Estimated by a model fitted to DFT

formula  symmetry  case  functional  result
GaN  -  pair made of a substitutional chlorine impurity at the nitrogen site and a vanadium interstitial  ML-predicted HSE06  pair binding energy (Cl<sub>N</sub> (q = +2) + vanadium<sub>i</sub> (q = +2) -> (Cl<sub>N</sub>-vanadium<sub>i</sub>) (q = +4), > 0 is attractive) -1.75 eV
GaAs  -  aluminum–manganese complex (Al<sub>Ga</sub>–Mn<sub>i</sub>)  ML-predicted HSE06  pair binding energy (Fermi level in the middle of the gap, > 0 is attractive) 0.13 eV
Si  -  pair made of an oxygen interstitial and a vanadium interstitial  ML-predicted HSE06  pair binding energy (neutral defects, > 0 is attractive) 0.66 eV
InGaZnO<sub>4</sub>  P2/m  silver–antimony complex (Ag<sub>Zn</sub>–Sb<sub>Zn</sub>), an ordered alloy  estimated HSE06  pair binding energy (Ag<sub>Zn</sub> (q = 0) + Sb<sub>Zn</sub> (q = +3) -> (Ag<sub>Zn</sub>-Sb<sub>Zn</sub>) (q = +3), > 0 is attractive) 0.17 eV
GaP  -  arsenic–niobium complex (As<sub>Ga</sub>–Nb<sub>Ga</sub>)  ML-predicted HSE06  pair binding energy (As<sub>Ga</sub> (q = 0) + Nb<sub>Ga</sub> (q = 0) -> (As<sub>Ga</sub>-Nb<sub>Ga</sub>) (q = 0), > 0 is attractive) 0.33 eV
CuAu-I ordered InGaAs<sub>2</sub>  -  cadmium–copper complex (Cd<sub>In</sub>–Cu<sub>Ga</sub>), an ordered alloy  ML-predicted HSE06  pair binding energy (neutral defects, > 0 is attractive) 0.14 eV
3C-SiC  -  phosphorus–zinc complex (P<sub>Si</sub>–Zn<sub>Si</sub>)  ML-HSE06  pair binding energy (neutral defects, > 0 is attractive) 2.39 eV
m-ZrO<sub>2</sub>  -  aluminum–manganese complex (Al<sub>Zr</sub>–Mn<sub>i</sub>)  ML-predicted HSE06  pair binding energy (Al<sub>Zr</sub> (q = -1) + Mn<sub>i</sub> (q = +2) -> (Al<sub>Zr</sub>-Mn<sub>i</sub>) (q = +1), > 0 is attractive) 1.42 eV
α-Al2O3  R-3c  F on O's site next to I on O's site  ML-predicted HSE06  pair binding energy (neutral defects, > 0 is attractive) 2.59 eV
C  Fd-3m  boron–fluorine complex (B<sub>C</sub>–F<sub>C</sub>)  ML-predicted HSE06  pair binding energy (B<sub>C</sub> (q = -1) + F<sub>C</sub> (q = +1) -> (B<sub>C</sub>-F<sub>C</sub>) (q = 0), > 0 is attractive) 3.12 eV
ZnO  -  iodine–yttrium complex (I<sub>O</sub>–Y<sub>Zn</sub>)  ML-HSE06  pair binding energy (I<sub>O</sub> (q = +1) + Y<sub>Zn</sub> (q = +1) -> (I<sub>O</sub>-Y<sub>Zn</sub>) (q = +2), > 0 is attractive) -0.52 eV
o-HfO<sub>2</sub>  Pca2<sub>1</sub>  iodine–strontium complex (I<sub>O</sub>–Sr<sub>Hf</sub>)  ML-HSE06  pair binding energy (I<sub>O</sub> (q = +3) + Sr<sub>Hf</sub> (q = 0) -> (I<sub>O</sub>-Sr<sub>Hf</sub>) (q = +3), > 0 is attractive) 1.88 eV
hafnon (HfSiO<sub>4</sub>)  -  arsenic–silicon complex (As<sub>Hf</sub>–Si<sub>Hf</sub>)  ML-predicted HSE06  pair binding energy (Fermi level in the middle of the gap, > 0 is attractive) 0.46 eV
monoclinic Ga<sub>2</sub>O<sub>3</sub>  -  lithium–tungsten complex (Li<sub>Ga</sub>–W<sub>Ga</sub>)  ML-estimated HSE06  pair binding energy (Li<sub>Ga</sub> (q = -2) + W<sub>Ga</sub> (q = +3) -> (Li<sub>Ga</sub>-W<sub>Ga</sub>) (q = +1), > 0 is attractive) 2.78 eV
2H-WS2  P63/mmc  As on W's site next to Y on W's site  surrogate HSE06  pair binding energy (neutral defects, > 0 is attractive) 0.6 eV
HfZrO<sub>4</sub>  Pc  aluminum–zinc complex (Al<sub>Zr</sub>–Zn<sub>Zr</sub>), an ordered alloy  ML-estimated HSE06  pair binding energy (Al<sub>Zr</sub> (q = 0) + Zn<sub>Zr</sub> (q = +1) -> (Al<sub>Zr</sub>-Zn<sub>Zr</sub>) (q = +1), > 0 is attractive) 1.17 eV
AlN  -  hafnium–tin complex (Hf<sub>Al</sub>–Sn<sub>Al</sub>)  ML-HSE06  pair binding energy (neutral defects, > 0 is attractive) 1.74 eV
alpha-quartz SiO<sub>2</sub>  P3<sub>2</sub>21  sulfur–beryllium complex (S<sub>O</sub>–Be<sub>i</sub>)  surrogate HSE06  pair binding energy (Fermi level in the middle of the gap, > 0 is attractive) 0.11 eV
hexagonal La<sub>2</sub>O<sub>3</sub>  -  aluminum–beryllium complex (Al<sub>La</sub>–Be<sub>La</sub>)  surrogate HSE06  pair binding energy (Al<sub>La</sub> (q = -1) + Be<sub>La</sub> (q = -2) -> (Al<sub>La</sub>-Be<sub>La</sub>) (q = -3), > 0 is attractive) 0.23 eV
zinc-blende BN  -  lithium–lithium complex (Li<sub>B</sub>–Li<sub>B</sub>)  estimated HSE06  pair binding energy (Li<sub>B</sub> (q = -2) + Li<sub>B</sub> (q = -2) -> (Li<sub>B</sub>-Li<sub>B</sub>) (q = -4), > 0 is attractive) -2.51 eV
zircon-type ZrSiO<sub>4</sub>  -  arsenic–chlorine complex (As<sub>O</sub>–Cl<sub>i</sub>)  ML-predicted HSE06  pair binding energy (As<sub>O</sub> (q = 0) + Cl<sub>i</sub> (q = +1) -> (As<sub>O</sub>-Cl<sub>i</sub>) (q = +1), > 0 is attractive) 1.27 eV
molybdenite (MoS<sub>2</sub>)  P6<sub>3</sub>/mmc  rhenium–rhenium complex (Re<sub>Mo</sub>–Re<sub>Mo</sub>)  surrogate HSE06  pair binding energy (neutral defects, > 0 is attractive) 0.26 eV
beta-Si<sub>3</sub>N<sub>4</sub>  P6<sub>3</sub>/m  carbon–gallium complex (C<sub>Si</sub>–Ga<sub>Si</sub>)  ML-estimated HSE06  pair binding energy (C<sub>Si</sub> (q = 0) + Ga<sub>Si</sub> (q = 0) -> (C<sub>Si</sub>-Ga<sub>Si</sub>) (q = 0), > 0 is attractive) 0.93 eV
MgO  -  sulfur–lithium complex (S<sub>O</sub>–Li<sub>i</sub>)  ML-predicted HSE06  pair binding energy (Fermi level in the middle of the gap, > 0 is attractive) 0.11 eV